monoclinic BiVO<sub>4</sub> (11-1) on monoclinic In<sub>2</sub>Ge<sub>2</sub>O<sub>7</sub> (010), coincidence cell 2 by ML-r2SCAN+rVV10 -> interface dipole -0.5 eV
pyrite-type CuS<sub>2</sub> (100) on orthorhombic BeSiN<sub>2</sub> (010) by ML-r2SCAN+rVV10 -> interface dipole -0.1 eV